Machine-learning estimates, not calculations

When iron substituting for gallium paired with yttrium substituting for gallium in wurtzite GaN (space group P63mc) is calculated with estimated HSE06, the energy lowering upon pairing, Fe_Ga(-1) + Y_Ga(0) → Fe_Ga–Y_Ga(-1) is 0.13 eV.
When the Bi_Si-O_Si complex in 4H-SiC is calculated with estimated HSE06, the pair binding energy (Bi_Si(-1) + O_Si(-1) → Bi_Si–O_Si(-2)) is 1.25 eV.
When P substituting for Ge paired with Te on the Ge site in germanium is calculated with ML-estimated HSE06, the complex binding energy for total charge +2 is -0.26 eV.
We ran ML-predicted HSE06 on the 1NN complex of an interstitial Li atom with Mg substituting for Hf in polar orthorhombic HfO2 and found that its pair binding energy for a Fermi level at the host's own trapped hole's level is 0.46 eV.
We ran ML-estimated HSE06 on a Ti atom occupying a Ga site paired with an extra, interstitial Ga atom in monoclinic Ga2O3 and found that its binding energy evaluated at mid-gap is -0.92 eV.
When the Cl_As substitutional defect and one F atom in place of a host As atom on neighbouring sites in zinc-blende GaAs is calculated with surrogate HSE06, the binding energy when E_F lies at mid-gap is 0.64 eV.
We ran surrogate HSE06 on the nearest-neighbour configuration of C occupying one O site and an extra N atom between lattice sites in alpha-Al2O3 and found that its binding energy associated with C_O(-2) + N_i(-1) → C_O–N_i(-3) is -0.17 eV.
When a nearest-neighbor pair of a Mn interstitial and a C_Si substitution in orthorhombic Si2N2O is calculated with surrogate HSE06, the binding energy (positive if they attract) (Fermi level at the valence band's top) is 0.64 eV.
We ran ML-HSE06 on a nearest-neighbor pair of a Be_i interstitial and a Cu atom occupying a Si site in α-quartz SiO2 and found that its energy lowering upon pairing, Cu_Si(-2) + Be_i(+2) → Cu_Si–Be_i(0) is 4.31 eV.
When Mg substituting for In paired with a Be atom at an interstitial site in bixbyite In2O3 (space group Ia-3) is calculated with estimated HSE06, the Fermi-level-dependent binding energy at the conduction band's bottom is 1.3 eV.
We ran surrogate HSE06 on a nearest-neighbor pair of an oxygen atom at an interstitial site and carbon substituting for zinc in zinc-blende ZnS and found that its binding energy (positive if they attract) (between neutral defects) is 2.31 eV.
We ran ML-predicted HSE06 on the Sr_Mo-V_S complex in 2H-MoS2 and found that its complex binding energy with E_F at the valence band's top is 1.6 eV.
We ran ML-estimated HSE06 on the N_i-O_i complex in monoclinic ZrO2 and found that its binding energy of the pair in charge state 0 is 1.22 eV.
We ran estimated HSE06 on a nearest-neighbor pair of Zn at a Zr site and W substituting for Zr in HfZrO4 (space group Pc) (an ordered alloy) and found that its complex binding energy for total charge +4 is -0.07 eV.
We ran surrogate HSE06 on a complex of Fe in place of one Al atom and P substituting for Al in wurtzite AlN and found that its binding energy for all-neutral constituents is 1.27 eV.
We ran surrogate HSE06 on In substituting for B immediately neighbouring one As atom in place of a host B atom in zinc-blende BAs and found that its binding energy (positive if they attract) (Fermi level at mid-gap) is -0.06 eV.
When a nearest-neighbor pair of a Pd_Si substitution and a F_Si substitution in c-Si is calculated with ML-estimated HSE06, the stabilization energy of the pair in F_Si(0) + Pd_Si(0) → F_Si–Pd_Si(0) is 2.11 eV.
We ran ML-estimated HSE06 on the Nb_In-Re_Ga complex in InGaZnO4 (space group P2/m) (an ordered alloy) and found that its binding energy of the pair in charge state +6 is -1.72 eV.
We ran estimated HSE06 on Sn on the Ga sublattice directly beside one Cu atom in place of a host Ga atom in In0.5Ga0.5As, with In and Ga in alternate (001) planes (the real alloy is mostly random) and found that its binding energy for all-neutral constituents is 0.89 eV.